Rough figures, taken from calculations and perturbed at random

[approximate HSE06] alpha-aluminium oxide in R-3c, rhombohedral, carbon-carbon pair (C_Al–C_Al): association energy (positive = bound) for C_Al^{1-} + C_Al^{1-} → (C_Al-C_Al)^{2-} = 5.02 eV
[approximate HSE06] wurtzite aluminium nitride, calcium-vacancy pair (Ca_Al–V_Al) (remark: the host may rearrange around Ca_Al–v_Al(-1); Ca_Al–v_Al can rearrange into a lower defect; v_Al can rearrange into a lower defect): association energy (positive = bound) for Ca_Al^{1-} + V_Al^{0} → (Ca_Al-V_Al)^{1-} = 0.23 eV